Source of all values: a machine-learned model estimating the named method's output, not calculations or measurements. Some random noise has been added.

Turning to a defect pair in SrTiO3 with the Ni_Sr substitutional defect next to the V_Sr defect, the ML-HSE06 binding energy (cost of moving the two defects far apart, all species neutral) amounts to 2.7 eV.
The entry for an interface between GdSi and Ge(110) containing one Cl atom in an interstitial position (remark: an idealized interface) records the ML-r2SCAN segregation energy (best interface site versus semiconductor bulk, negative values favour pile-up) as about -5.3 eV.
Evaluating the binding energy (energy released when two neutral defects form a neutral pair) for the Hf-on-Al substitution adjacent to the C_i defect in Al2O3 (R-3c) with ML-HSE06 gives about 4.8 eV.
The value we adopt for the ML-r2SCAN segregation energy (final minus initial energy as the dopant leaves the semiconductor interior for the best interface site) of an interface between Mo2C and SiGe(001) containing the Al_i defect (remark: an idealized interface) is about -3.0 eV.
Turning to the Ta(110)/SrF2(111) (fluorite structure) junction incorporating F at 8.7 atoms per nm² (remark: this method failed a lab check: a work of adhesion's change between two substrates), the ML-r2SCAN+rVV10 relaxed separation work (lower of the values for leaving the impurity on the film or on the substrate) amounts to 0.5 J/m2.
With the ML-r2SCAN+rVV10 functional, the relaxed work of separation for the Nb(110)/SrO-ended cubic perovskite-type SrTiO3(001) junction incorporating O at 7.9 atoms per nm² (remark: this method failed a lab check: a work of adhesion's change between two substrates) works out to 1.0 J/m².
ML-HSE06 pair binding energy for Cl at an interstitial site with substitutional H as its nearest neighbour in Ge (Fd-3m) (remark: all defects neutral): 1.90 eV.
For the neutral binding energy (referenced to the two isolated neutral defects, positive if pairing is favoured) of the 1NN complex of interstitial Ta with one Al atom in an interstitial position in Sc2O3 (Ia-3), ML-HSE06 yields 0.5 eV.
The ML-r2SCAN prediction for the relaxed film-substrate work of separation of Ag(111)/spinel-type MgAl2O4(001) with Cl at an areal density of 10.7 nm^-2 between film and substrate (remark: not checked against measurements) is about 0.1 J/m2.
The ML-r2SCAN+rVV10 functional places the relaxed interfacial work of separation for CuPd(110) bonded to HfO2(101) (tetragonal zirconia structure) with 1.3e15 atoms/cm² of Mg in between (remark: this method failed a lab check: a work of adhesion's change between two substrates) at about 1.15 J/m2.
Turning to the complex formed when one Zr atom in an interstitial position joins a vacant site bordered by four Bi in substitutional positions in germanium (remark: all defects neutral), the ML-HSE06 interstitial trapping energy amounts to 1.2 eV.
For the binding energy (energy released when two neutral defects form a neutral pair) for the nearest-neighbour pair of one Sb atom in place of a host Si atom and Au at an interstitial site in silicon, the ML-HSE06 value is 0.56 eV.
Turning to the Co(0001)/lithiophosphate-type Li3PO4(110) interface with F at 7.8 atoms per nm² (remark: this method failed a lab check: a work of adhesion's change between two substrates), the ML-r2SCAN+rVV10 work of separation (relaxed separated slabs minus the joined interface, per unit area, with the impurity on its preferred side) amounts to 0.54 J/m².
We report the ML-HSE06 neutral-state binding energy for the nearest-neighbour configuration of N on the Ge sublattice and Si occupying one Ge site in Ge (Fd-3m) as 0.33 eV.
Property: binding energy (drop in energy from two distant neutral defects to one neutral pair); system: the Zn_i defect paired with the Ni-on-In substitution at nearest-neighbour distance in In2O3; ML-HSE06 value: about 1.6 eV.
